Al3Ni2 [P-3m1]; ML-r²SCAN; volume 13.5 Å³ per atom
CsSbS2O8 [R-3]; ML-r²SCAN + spin-orbit coupling; r2SCAN gap with the coupling 4.12 eV
SnPt6Pu [P-3]; ML-r²SCAN; reflectance (650 nm) 58.1 %
Al3CuNi4 [P4/mmm]; ML-r²SCAN; cohesive energy with spin-orbit coupling 4.64 eV/atom
Rb2KRhC6N6 [P2_1/c]; ML-r²SCAN shifted to the HSE06 gap; estimated onset above band gap 0.068 eV
Zn7PdSr2 [P-4m2]; ML-r²SCAN; absorption of a small sphere in water (700 to 1350 nm) 3.21 μm²/μm³
AuCuV6 [C2/m]; ML-r²SCAN; plasmonic quality −ε1/ε2 at 633 nm 0.08
TiIr2Sr4 [I-42d]; ML-r²SCAN; density 6.05 g/cm³